Machine-learning estimates, not calculations

Formula	Functional	Remark	Work of separation W_sep [J m-2]
calcium (001) coating on W-terminated ditungsten boride (001)	surrogate r2SCAN+rVV10	this method has passed no lab check, and failed one on pairs that react	2.49
hafnium nitride (100)/Y2BiO2 (103) interface	surrogate r2SCAN+rVV10	-	1.62
silicon (100)/neodymium oxyselenide (01-11) interface	surrogate r2SCAN+rVV10	-	1.28
P-3m1 NiTe2(0001) on C2/m Zn2V2O7(110)	surrogate r2SCAN+rVV10	this method failed a lab check: work of separation	0.36
praseodymium dihydride (111)/AlTi4N3 (0001) interface	surrogate r2SCAN+rVV10	-	2.42
zinc tin phosphide (110)/indium phosphide (110) interface	surrogate r2SCAN+rVV10	-	1.73
tantalum digermanide (10-11)/arsenic telluride (001) interface	surrogate r2SCAN+rVV10	this method failed a lab check: work of separation	1.13
P63mc CdS(10-10) on C2/c Lu2SiO5(10-1)	surrogate r2SCAN+rVV10	-	0.7
Fm-3m Fe3Si(100) on Pm-3m LaAlO3(110)	surrogate r2SCAN+rVV10	this method failed a lab check: work of separation	1.86
P-3m1 Ti2O(0001) on P63/mcm Nb5N6(0001)	surrogate r2SCAN+rVV10	-	2.74
FeAl3Si2 (110)/PtCoO2 (0001) interface	surrogate r2SCAN+rVV10	-	6.01
Na4OI2 (001)/ruthenium monosilicide (100) interface	surrogate r2SCAN+rVV10	-	0.84
Pmmn Ag3Sn(100) on Fm-3m HfO2(111)	surrogate r2SCAN+rVV10	this method failed a lab check: work of separation	0.59
gold (111)/Cu2SnTe3 (121) interface	surrogate r2SCAN+rVV10	-	1.04
I4/mcm Pt3Ge(101) on Pm-3m HoRh(110)	surrogate r2SCAN+rVV10	-	3.44
MgPd (111)/cubic tantalum nitride (100) interface	surrogate r2SCAN+rVV10	-	2.03